Surrogate-model predictions

crystal  symmetry  case  functional  remark  E(+2/0) − E_VBM [eV]
θ-Al2O3  C2/m  interstitial H beside Cl on the O site  ML-HSE06  shallow levels aren't counted  3.75